Estimates, from a fitted model

Columns: ML-estimated thermal conductivity λ [W/(m K)]; ML-estimated formation enthalpy [eV/atom]; ML-estimated Debye temperature θ_D [K]; ML-estimated mean atomic volume [Å³]
tin germanide Sn0.4Ge0.6, 8.9 0.02 278 27
Fe2PO4OH, 2.89 -1.9 448 10.8
Sc0.5Yb1.5Si2O7, 3.87 -3.5 523 12.3
lutetium hafnate, 1.78 -3.8 444 12.7
Nb4PTe4, 1.38 -0.69 236 24
lanthanum tin zinc arsenide LaSn0.1Zn2.9As3, 1.99 -0.66 285 22
BaSrBiSe3F, 0.67 -1.9 202 28
Au(AsF6)F, 1.56 -1.7 163 14.9
La4Ti4V2O19, 1.81 -3.4 444 12.7
cubic VGeRu (F-43m), 6.5 -0.37 361 14.6
SeCdBi, 0.94 -0.37 138 30
EuBSb2PdO7, 2.17 -2.0 308 13.6
In4Sb6S15, 1.00 -0.45 214 24
Ir0.67Se1.6O0.4, 2.98 -0.47 249 18.6
Sc-Ru-Au compound ScRu4Au, 14.3 -0.19 316 15.4
strontium silver yttrium selenide SrAg2YSe4, 0.62 -1.3 201 25
copper tin bismuth selenide Cu6Sn3Bi4Se15, 0.85 -0.36 186 25
SrHf3As3Pd14, 12.5 -0.71 240 16.3
Fe-Ru-Au compound Fe2RuAu8, 14.9 0.08 186 15.8
thallium lithium telluride TlLi9Te5, 1.55 -1.1 232 24
CrBi2PO7, 1.52 -2.0 341 13.2
Ca1.008Mg0.984Fe0.005Mn0.003C1.85Si0.15O6 (R-3), 5.2 -2.4 583 10.6
indium arsenide InAs3, 1.74 -0.09 209 23
InSiSe3, 1.32 -0.59 200 25
Na2Al2AgPAs2, 1.99 -0.58 272 22
rhodium aluminum selenide Rh6Al32Se21, 5.6 -0.76 310 20
monoclinic potassium titanium selenide K2TiSe3 (C2/c), 1.01 -1.4 183 30
caesium tantalate, 3.24 -2.9 264 17.4
sodium beryllium chloride NaBe3Cl7, 1.43 -1.8 239 23
GaAs2Y3O11, 3.51 -2.8 487 12.6
Ca2Ge0.31Si0.69, 1.27 -0.60 344 28
sodium indium tin oxide Na0.96In1.16Sn0.84O4, 4.81 -2.0 442 12.2